Surrogate-model predictions

| compound | symmetry | system | method | result |
|---|---|---|---|---|
| InGaZnO4 | P2/m | Zr on In's site next to interstitial H, an ordered alloy | surrogate HSE06 | complex binding energy (energy cost of separating the pair) for EF at midgap -0.15 eV |
| α-Al2O3 | R-3c | La on Al's site next to interstitial Li | ML-estimated HSE06 | complex binding energy (energy cost of separating the pair) for La_Al^0 + Li_i^- ⇌ (La_Al–Li_i)^- 0.82 eV |
| wurtzite GaN | - | hafnium incorporated on the gallium sublattice neighboring vanadium at an interstitial site | ML-estimated HSE06 | complex binding energy (energy cost of separating the pair) for Hf_Ga^+ + vanadium_i^0 ⇌ (Hf_Ga–vanadium_i)^+ 0.46 eV |
| monoclinic HfO2 | P21/c | Zr on Hf's site next to interstitial Na | ML-HSE06 | complex binding energy (energy cost of separating the pair) for Zr_Hf^0 + Na_i^0 ⇌ (Zr_Hf–Na_i)^0 0.33 eV |
| monoclinic ordered Hf0.5Zr0.5O2 | Pc | nitrogen incorporated on the oxygen sublattice neighboring sodium at an interstitial site, ordered alloy | estimated HSE06 | complex binding energy (energy cost of separating the pair) for N_O^5+ + Na_i^+ ⇌ (N_O–Na_i)^6+ -0.31 eV |
| 4H-SiC | P63mc | Mg on Si's site next to Sn on C's site | ML-HSE06 | complex binding energy (energy cost of separating the pair) for Mg_Si^2- + Sn_C^0 ⇌ (Mg_Si–Sn_C)^2- 0.07 eV |
| diamond cubic Si | Fd-3m | interstitial F next to interstitial Fe | ML-HSE06 | complex binding energy (energy cost of separating the pair) for F_i^- + Fe_i^+ ⇌ (F_i–Fe_i)^0 1 eV |
| quartz-type GeO2 | - | aluminum incorporated on the germanium sublattice neighboring arsenic incorporated on the oxygen sublattice | estimated HSE06 | complex binding energy (energy cost of separating the pair) for neutral defects 2.4 eV |
| cubic CaF2 | Fm-3m | selenium incorporated on the fluorine sublattice neighboring yttrium incorporated on the calcium sublattice | ML-predicted HSE06 | complex binding energy (energy cost of separating the pair) for neutral defects 5.6 eV |
| m-ZrO2 | - | gallium incorporated on the zirconium sublattice neighboring cobalt at an interstitial site | ML-predicted HSE06 | complex binding energy (energy cost of separating the pair) for neutral defects 3.99 eV |
| zinc-blende Si0.5Ge0.5 | F-43m | nitrogen incorporated on the silicon sublattice neighboring hydrogen at an interstitial site, ordered alloy | estimated HSE06 | complex binding energy (energy cost of separating the pair) for N_Si^0 + H_i^- ⇌ (N_Si–H_i)^- 1.22 eV |
| beta-Si3N4 | - | sulfur incorporated on the nitrogen sublattice neighboring manganese at an interstitial site | ML-estimated HSE06 | complex binding energy (energy cost of separating the pair) for S_N^- + Mn_i^- ⇌ (S_N–Mn_i)^2- 0.84 eV |
| h-BN | P63/mmc | interstitial B next to interstitial vanadium (V, which isn't a vacancy) | surrogate HSE06 | complex binding energy (energy cost of separating the pair) for neutral defects 4.64 eV |
| orthorhombic Si2N2O | Cmc2_1 | lithium incorporated on the silicon sublattice neighboring scandium incorporated on the silicon sublattice | ML-HSE06 | complex binding energy (energy cost of separating the pair) for Li_Si^3- + Sc_Si^- ⇌ (Li_Si–Sc_Si)^4- -1.73 eV |
| 2H-MoS2 | P6_3/mmc | fluorine incorporated on the sulfur sublattice neighboring iron at an interstitial site | surrogate HSE06 | complex binding energy (energy cost of separating the pair) for neutral defects 0.9 eV |
| anatase TiO2 | I41/amd | As on O's site next to a vacancy of Ti | estimated HSE06 | complex binding energy (energy cost of separating the pair) for EF at the CBM 0.44 eV |